Predictions of a model fitted to DFT for possibly hypothetical materials.

According to ML-r²SCAN+rVV10, an orthorhombic KAuO2(011)/α-BaCu2Se2(001) junction (remark: this method failed a lab check) has a work of separation per unit area of 0.99 J/m².
According to ML-r²SCAN+rVV10, an orthorhombic SrH2(100)/tetragonal WO3(001) junction (remark: this method failed a lab check) has a work of separation per unit area of 1.18 J/m².
According to ML-r²SCAN+rVV10, a cubic NaBr(100)/B1 LiH(100) junction (remark: this method failed a lab check) has a work of separation per unit area of 0.21 J/m².
At the ML-r²SCAN+rVV10 level, an orthorhombic Ir3Si4(100)/hexagonal PdTe(10-10) junction (remark: this method failed a lab check) shows a work of separation per unit area of 1.89 J/m².
According to ML-r²SCAN+rVV10, a monoclinic Mg3P2O8(011)/orthorhombic BiNbO4(010) junction (remark: this method failed a lab check) has a work of separation per unit area of 0.44 J/m².
At the ML-r²SCAN+rVV10 level, a cubic BaTe(100)/hexagonal LiPd(0001) junction (remark: this method failed a lab check) shows a work of separation per unit area of 1.22 J/m².
According to ML-r²SCAN+rVV10, an orthorhombic GeS(100)/TaN(10-10) [P-6m2] junction (remark: this method failed a lab check) has a work of separation per unit area of 0.57 J/m².
According to ML-r²SCAN+rVV10, an orthorhombic RuB2(001)/hexagonal Al5C3N(0001) junction (remark: this method failed a lab check) has a work of separation per unit area of 2.07 J/m².
According to ML-r²SCAN+rVV10, a zinc-blende BN(110)/monoclinic As2Te3(201) junction (remark: this method failed a lab check) has a work of separation per unit area of 0.27 J/m².
At the ML-r²SCAN+rVV10 level, Pm-3m TiRe(100) on R-3c Al2O3(01-12) (remark: this method failed a lab check) shows a work of separation per unit area of 2.13 J/m².
According to ML-r²SCAN+rVV10, a rhombohedral Bi2Te2Se(0001)/cubic VN(100) junction (remark: this method failed a lab check) has a work of separation per unit area of 0.55 J/m².
According to ML-r²SCAN+rVV10, Pm-3m LuMg(110) on P42/mnm FeGa3(111) (remark: this method failed a lab check) has a work of separation per unit area of 2.78 J/m².
According to ML-r²SCAN+rVV10, Fm-3m LiH(100) on C2/c Li3TaO4(001) (remark: this method failed a lab check) has a work of separation per unit area of 1.12 J/m².
According to ML-r²SCAN+rVV10, a tetragonal ScPO4(100)/tetragonal InGaAs2(001) [zincblende (100)] junction (remark: this method failed a lab check) has a work of separation per unit area of 0.45 J/m².
According to ML-r²SCAN+rVV10, a hexagonal Pt2Ge(10-10)/B1 LiF(100) junction (remark: this method failed a lab check) has a work of separation per unit area of 0.37 J/m².
According to ML-r²SCAN+rVV10, an orthorhombic CaCl2(010)/tetragonal K2HgO2(001) junction (remark: this method failed a lab check) has a work of separation per unit area of 0.12 J/m².
At the ML-r²SCAN+rVV10 level, an α-Bi2Ti4O11(201)/orthorhombic YCrO3(001) junction (remark: this method failed a lab check) shows a work of separation per unit area of 1.81 J/m².
At the ML-r²SCAN+rVV10 level, Pm-3m LaMg(110) on P3121 Te(10-10) (remark: this method failed a lab check) shows a work of separation per unit area of 2.35 J/m².
At the ML-r²SCAN+rVV10 level, a rhombohedral Ni3Se2(01-12)/hexagonal Pd2Ge(10-10) junction (remark: this method failed a lab check) shows a work of separation per unit area of 1.86 J/m².
At the ML-r²SCAN+rVV10 level, a tetragonal K2HgO2(001)/hexagonal LaBr3(10-11) junction (remark: this method failed a lab check) shows a work of separation per unit area of 0.12 J/m².
At the ML-r²SCAN+rVV10 level, a hexagonal YCuO2(10-10)/fcc Cu(111) junction, lattice match 2 (remark: this method failed a lab check) shows a work of separation per unit area of 1.27 J/m².
According to ML-r²SCAN+rVV10, I41/amd Sn(110) on Pnnm PdSn2(101), fit 2 (remark: this method failed a lab check) has a work of separation per unit area of 1.40 J/m².
At the ML-r²SCAN+rVV10 level, P4/mmm FeNi(001) on I4/mcm W2B(211) (remark: this method failed a lab check) shows a work of separation per unit area of 5.29 J/m².
At the ML-r²SCAN+rVV10 level, a hexagonal AuSn(10-11)/tetragonal Ba2CaWO6(101) junction (remark: this method failed a lab check) shows a work of separation per unit area of 1.03 J/m².